# Neural-network predictions for possibly hypothetical materials (not first-principles results)

crystal  space group  system  theory  result
LaAg<sub>2</sub>Sn  P6<sub>3</sub>/mmc  -  ML-r2SCAN  D(E<sub>F</sub>) 0.71 per eV per atom
FPt<sub>9</sub>Pd<sub>2</sub>  P4/mmm  -  ML-r2SCAN  D(E<sub>F</sub>) 1.4 per eV per atom
HfV6Ga6  Pc  -  ML-r2SCAN  max. atomic-sphere spin moment m<sub>s</sub> 1.3 μ_B
H<sub>3</sub>Si<sub>4</sub>P<sub>6</sub>  P2<sub>1</sub>/m  -  ML-DD-r2SCANH  excess of the smallest direct bandgap over the fundamental bandgap at the DD-r2SCANH level 0.05 eV
P16H15Cl2NO2S  P-1  -  ML-r2SCAN+rVV10 shifted to the HSE06 gap  direct-transition absorption onset at α = 1 × 10⁴ cm⁻¹ 3.6 eV
In3NbO7  C2221  at 300 K  ML-r2SCAN  four-phonon scattering as a percentage of all scattering of heat-carrying phonons 23
Ba<sub>5</sub>Nd<sub>3</sub>F<sub>19</sub>  P4<sub>2</sub>/n  -  ML-r2SCAN  SOC-corrected cohesive energy 5.7 eV atom⁻¹
Bi<sub>2</sub>Zn<sub>5</sub>  C2/c  -  ML-r2SCAN  incompressibility K 52 GPa